Machine-learning estimates, not calculations

estimated r2SCAN gives the As_Au-V_Au pair in fcc Au an activation energy for migration of 0.31 eV.

ML-estimated HSE06 gives Au on C's site next to a vacancy of Si in 4H-SiC (remark: shallow levels aren't counted) a transition level above valence band (+1/0) of 0.97 eV.

surrogate r2SCAN predicts that Hf(i) carrying total charge +4 in C [Fd-3m] (diamond-cubic) has a migration barrier of 2.96 eV.

estimated HSE06 gives N on Te's site next to interstitial O in ZnTe [F-43m] a charge-conserving binding energy for N_Te(-1) + O_i(0) → N_Te–O_i(-1) of 0.5 eV.

estimated HSE06 predicts that a nearest-neighbor pair of tellurium on the oxygen site and a Si_Zr substitution in HfZrO4 [Pc] (an ordered alloy) has a binding energy (positive if they attract) (Si_Zr(+1) + Te_O(+6) + h⁺ → Si_Zr–Te_O(+8)) of 2.53 eV.

ML-HSE06 predicts that H on Si's site next to Mg on Ge's site in zinc-blende SiGe [F-43m] (an ordered alloy) has a binding energy in the neutral charge state of 1.58 eV.

estimated r2SCAN gives Zr(i)^+1 in Si [Fd-3m] (diamond-cubic) a migration barrier of 2.3 eV.

ML-estimated HSE06 gives the Zr-on-Ga substitution with a single P atom replacing O as its nearest neighbour in monoclinic Ga2O3 (remark: shallow levels aren't counted) a (+6/+4) level measured from the valence band maximum of 1.18 eV.

ML-HSE06 predicts that Nb replacing an In atom next to Ti on the In site in bixbyite In2O3 [Ia-3] has a reaction energy gain for Nb_In(+2) + Ti_In(+1) → Nb_In–Ti_In(+3) of -0.5 eV.

ML-estimated HSE06 predicts that interstitial Cr next to interstitial H in h-BN has a fixed-charge binding energy (q = 0) of 2.38 eV.

ML-HSE06 predicts that substitutional Sn on the Si site with a single Na interstitial as its nearest neighbour in β-Si3N4 [P63/m] has a binding energy associated with Sn_Si(-2) + Na_i(-1) → Sn_Si–Na_i(-3) of 0.3 eV.

ML-predicted HSE06 gives a Te_O substitution beside P replacing a Ga atom in InGaZnO4 [P2/m] (an ordered alloy) a neutral complex dissociation energy of 0.64 eV.

estimated HSE06 predicts that interstitial H in the first coordination shell of Be at an interstitial site in zinc-blende GaP has a binding energy for all-neutral constituents of 1.61 eV.

ML-predicted HSE06 predicts that the first-neighbour pair formed by the La-on-Zn substitution and P on the O sublattice in zincite (ZnO) has a charge-conserving binding energy for La_Zn(+1) + P_O(-1) → La_Zn–P_O(0) of 0.51 eV.

estimated HSE06 gives the W_Hf-K_i pair in monoclinic HfO2 a charge-neutral pair binding energy of 1.23 eV.

ML-predicted r2SCAN predicts that Nb_Rh–V_Rh pair in Rh (fcc) has a migration energy of 1.83 eV.

estimated HSE06 gives C on N's site next to interstitial C in α-GaN (remark: shallow levels aren't counted) a ε(+1/0) − E_V of 2.44 eV.

surrogate HSE06 gives substitutional N on the O site as a nearest neighbour of one Ti atom in place of a host La atom in rhombohedral LaAlO3 a binding energy (positive if they attract) (N_O(+4) + Ti_La(+1) → N_O–Ti_La(+5)) of 0.62 eV.

ML-predicted HSE06 gives a complex of the Hf vacancy and a C_i interstitial in hafnon, HfSiO4 an energy released by the reaction v_Hf(0) + C_i(+4) → v_Hf–C_i(+4) of 4.03 eV.

ML-HSE06 gives the P_Ge-Mn_i complex in quartz-type GeO2 a complex binding energy, P_Ge(+1) + Mn_i(+1) → P_Ge–Mn_i(+2) of -0.51 eV.

surrogate HSE06 gives Mg substituting for Al next to a Sn_Al substitution in α-Al2O3 [R-3c] a reaction energy gain for Mg_Al(-1) + Sn_Al(-1) → Mg_Al–Sn_Al(-2) of -0.31 eV.

estimated HSE06 gives the calcium vacancy beside a carbon atom occupying a calcium site in fluorite CaF2 (remark: shallow levels aren't counted) a location of ε(+2/+1) above the valence band edge of 0.99 eV.

ML-HSE06 gives a complex of B at a Sc site and a F interstitial in cubic Sc2O3 (remark: shallow levels aren't counted) an energy of the +1/0 transition above the valence band top of 1.19 eV.

ML-HSE06 gives the Na_Mg substitutional defect adjacent to one F atom in an interstitial position in MgO [Fm-3m] a fixed-charge binding energy for Na_Mg(-1) + F_i(0) → Na_Mg–F_i(-1) of 0.54 eV.

surrogate r2SCAN gives the +3 state of interstitial Y atoms in zircon, ZrSiO4 a migration energy of 0.68 eV.

ML-predicted HSE06 predicts that the C_O-Ga_Sn pair in rutile SnO2 [P42/mnm] (remark: shallow levels aren't counted) has a transition level below conduction band (+5/+3) of 1.28 eV.

ML-estimated r2SCAN predicts that Ta_i in charge state +2 in La2O3 [P-3m1] (hexagonal) has a migration barrier of 1.72 eV.

ML-r2SCAN gives diffusing Ge interstitials with charge +4 in wurtzite BeO a rate-limiting migration barrier of 2.7 eV.

surrogate HSE06 gives interstitial silicon diffusion in AlN [P63mc] (wurtzite, charge +2) an energy barrier for diffusion (excluding formation) of 1.39 eV.

ML-HSE06 predicts that Na on Cu's site next to interstitial H in Cu2O [Pn-3m] has a binding energy of the -1 complex of 0.24 eV.

surrogate r2SCAN gives N migration by the interstitial mechanism in YF3 [Pnma] (orthorhombic, charge +3) an energy barrier for diffusion (excluding formation) of 1.16 eV.

estimated HSE06 predicts that Hf on Ga's site next to Te on As's site in zinc-blende GaAs [F-43m] has an equilibrium binding energy at the valence band's top of -0.36 eV.